# Output of a DFT surrogate for known or invented materials (not calculations)

Calculations on BiTl₆AlS₆ [#14] with ML-r2SCAN and r2SCAN+rVV10 yield a high-frequency dielectric constant of 9.
With ML-r2SCAN with HSE06's shift, we obtain for non-crystalline TiGeSbSe (atomic ratio Ti:Ge:Sb:Se = 48:33:15:4) (remark: a learned potential made the glass; this method failed a lab check) a predicted Tauc-plot optical bandgap of 2.2 eV.
With ML-DFT (r2SCAN), we obtain for a (011̄5)-oriented AuPd₃Li₂H₃ surface [#166] a *OOH adsorption energy ΔE from r2SCAN of 3.0 eV.
Calculations on technetium substituting for bismuth in Bi₂Y₂O₇ [#8] (defect formation energy minimized over growth conditions) with ML-r2SCAN with HSE06 band edges (remark: further charges may be stable) yield an E_form (EF at midgap) of 1.2 eV.
Calculations on MoTaCN [#8] with ML-DFT (r2SCAN) yield a modulus of rigidity of 238 GPa.
Calculations on the (100) surface of Ba2Bi2O5 [P21/c] (from the bulk band edges) with ML-hybrid DFT (HSE06) yield a valence band maximum below the vacuum level of 5.3 eV.
With ML-DFT (r2SCAN), we obtain for the (100) surface of Sc3B3N [C2/m] a surface energy σ of 1.9 J/m2.
With ML-DFT (r2SCAN), we obtain for AuPd on amorphous Al2O3 with 4.5 O/nm² between them (remark: a learned potential made the glass) a rigid work of separation of 1.9 J/m2.